Predictions of a model fitted to DFT for known or invented materials:

| crystal | space group | case | functional | remark | result |
|---|---|---|---|---|---|
| monoclinic Cs2Na5Li5Br6Cl6 | P21/m, No. 11 | - | ML-r2SCAN+rVV10 | - | conduction-band effective mass 0.43 mₑ |
| monoclinic CuHgSn3P5 | C2, No. 5 | - | ML-DD-r2SCANH with spin-orbit coupling | - | estimated VBM–CBM gap 0.41 eV |
| Bi(0001)/FeSi-type RhSi(001) | - | - | ML-r2SCAN+rVV10 | this method failed a lab check | ideal work of separation 0.93 J/m2 |
| Nb6Zn7 | R-3m | (01-12) surface | ML-r2SCAN meta-GGA | - | specific surface energy 2.23 J/m2 |
| trigonal Sr6Mg4P15Pd5Pt21Au14 | P3m1, No. 156 | - | ML-r2SCAN meta-GGA | - | E_form -0.70 eV atom⁻¹ |
| tetragonal YMg6In | I-4m2, No. 119 | - | ML-r2SCAN meta-GGA | - | E_form -0.11 eV atom⁻¹ |
| CsAsS2 | Pbca | Te on As's site | ML-HSE06 hybrid DFT | further charges may be stable | (+/0) level relative to the valence band maximum 1.09 eV |
| cubic Ge | Fd-3m, No. 227 | substitutional Cu | ML-HSE06 hybrid DFT | further charges may be stable | (0/-) level relative to the valence band maximum 0.05 eV |